Estimated by a model fitted to DFT

Ta(110) on SrSnO3(001) (orthorhombic perovskite structure); ML-estimated r2SCAN+rVV10 (remark: this method failed a lab check: a work of adhesion's change between two substrates); work of separation: 4.07 J/m²
B-ended TaB$_{2}$(0001) with a Rh(111) overlayer; ML-estimated r2SCAN+rVV10 (remark: this method has passed no lab check, and failed one on pairs that react); work of separation: 4.65 J/m²
HoS(100)/ZrNi$_{3}$(0001) stack; ML-estimated r2SCAN+rVV10; work of separation: 2.13 J/m²
CuZn(110) on Li2O(110) (antifluorite structure); ML-estimated r2SCAN+rVV10 (remark: this method failed a lab check: a work of adhesion's change between two substrates); work of separation: 1.06 J/m²
Zr(10$\bar{1}$1)/TmMg(100) stack; ML-estimated r2SCAN+rVV10; work of separation: 2.56 J/m²
monoclinic ZrTe₃(10-1) on cubic Rb₂PtCl₆(110); ML-estimated r2SCAN+rVV10 (remark: this method failed a lab check: work of separation); work of separation: 0.22 J/m²
ZrH$_{2}$(101)/trigonal SiO$_{2}$(10$\bar{1}$0) stack; ML-estimated r2SCAN+rVV10 (remark: this method failed a lab check: work of separation); work of separation: 2.45 J/m²
Pd$_{2}$Si(10$\bar{1}$0)/NbC(100) stack; ML-estimated r2SCAN+rVV10; work of separation: 2.22 J/m²
Ti$_{3}$AlC(111)/Cu(100) stack; ML-estimated r2SCAN+rVV10; work of separation: 3.95 J/m²
Ca$_{2}$AsI(0001)/hexagonal BN(0001) stack; ML-estimated r2SCAN+rVV10; work of separation: 0.2 J/m²
AlB2-type YSi$_{2}$(10$\bar{1}$0)/CdTe(100) stack; ML-estimated r2SCAN+rVV10 (remark: this method failed a lab check: work of separation); work of separation: 0.45 J/m²
V$_{2}$AlC(0001)/RbBr(100) stack; ML-estimated r2SCAN+rVV10 (remark: this method failed a lab check: work of separation); work of separation: 0.52 J/m²
Im-3m Cr(110) on Fm-3m Al(110); ML-estimated r2SCAN+rVV10; work of separation: 3.45 J/m²
LaSe(100)/V$_{2}$B$_{3}$(010) stack; ML-estimated r2SCAN+rVV10; work of separation: 2.04 J/m²
C2/m CuAl(001) on I-42m Cu2CdGeSe4(001); ML-estimated r2SCAN+rVV10 (remark: this method failed a lab check: work of separation); work of separation: 1.22 J/m²
P-3m1 TiTe2(0001) on Fm-3m Rh(111); ML-estimated r2SCAN+rVV10; work of separation: 1.71 J/m²